Estimates for ideal, clean interfaces

* film of cubic Ca(110) on tetragonal PbTiO₃(100): estimated r²SCAN+rVV10 (remark: this method failed a lab check: work of separation) interfacial work of separation 2.21 J m-2